ML estimates (not first-principles results).

cubic SrTiO3(110)/rock-salt LiI(100) junction
functional: ML-r²SCAN+rVV10
interface dipole: -0.7 eV

orthorhombic Ca3SiO(001) on top of monoclinic As2Te3(100)
functional: ML-r²SCAN+rVV10 with HSE06 band edges
conduction offset (film less substrate): 0.6 eV

cubic ZnSe(110)/cubic KBr(100) junction
functional: ML-r²SCAN+rVV10
interface dipole: 1.1 eV

tetragonal Ca2Cu3AuAs4 in P-4m2
functional: ML-r²SCAN
width of hyperbolic range: 0.43 eV

YAuAl5 in P4/mmm
functional: ML-r²SCAN
remark: probably metallic, and in good metals electrons carry most of the heat
minimum lattice thermal conductivity: 0.9 W/(m K)

ZrPd5Au in Cmmm
functional: ML-r²SCAN
states at Fermi level: 0.30 per eV per atom

monoclinic Zn4Cu2Ni3F18 in C2/m
functional: ML-r²SCAN+U
Poisson ratio: 0.35

Al4GaSi3C3N5 in P-1, at 300 K
functional: ML-r²SCAN
tunnelling percent of conductivity: 0

monoclinic La6Al12Cu7Ag24Pd14 in P21/m
functional: ML-r²SCAN
elastic constant (C11): 160 GPa

MgV2Ir in P42/mmc
functional: ML-r²SCAN
formation energy with spin-orbit coupling: -0.3 eV/atom

La2IrCu3Ga4 in P-4m2
functional: ML-r²SCAN
least unscreened plasma energy over polarisations: 2.5 eV

monoclinic CrO2(NO3)2 in P21/c
functional: ML-r²SCAN+rVV10
highest phonon frequency: 1743 cm-1

Ir8GeP2 in Immm
functional: ML-r²SCAN
permittivity at 633 nm (ε2): 30

LaMnGaO5 in Pbam
functional: ML-r²SCAN+U
distance to the next conduction band of its spin: 0.0 eV

trigonal Ba3SeO2 in P-3m1
functional: ML-r²SCAN+rVV10
gap slope with pressure: -27 meV/GPa

orthorhombic TiGe2O6 in Cmm2
functional: ML-HSE
estimated least direct gap: 3.4 eV

orthorhombic TbNiGe3 in Cmmm
functional: ML-r²SCAN
remark: 4f levels left out
estimated band gap with spin-orbit coupling: 0.0 eV

tetragonal NbIn2Ga in P4/mmm
functional: ML-r²SCAN
daylight through a 10 nm film: 19 %

tetragonal Ac3CrSb5 in I4/mcm
functional: ML-r²SCAN
elastic constant (C66): 30 GPa

BeZnSi2As4 in I-42m, at 300 K
functional: ML-r²SCAN
frequency below which heat is carried (90%): 130 cm-1

triclinic In5Cu8Ag10Au12 in P1
functional: ML-r²SCAN
plasmonic quality −ε1/ε2 at 633 nm: 2.1

tetragonal Ba4In2Te2Se5 in P4/mbm, K_Ba
functional: ML-r²SCAN+rVV10, against HSE06's band edges
defect's deepest level, from the nearer band edge: 0.44 eV

hexagonal Cr2TiO8 in P6322
functional: ML-r²SCAN+rVV10
hydrostatic bulk modulus: 36 GPa

orthorhombic CaYAgSe3 in Cmcm, Ca_Y, under the most favorable growth conditions for the defect
functional: ML-r²SCAN+rVV10 with HSE06 band edges
remark: further charges may be stable
formation energy with Fermi level at valence band top (charge 0): 0.9 eV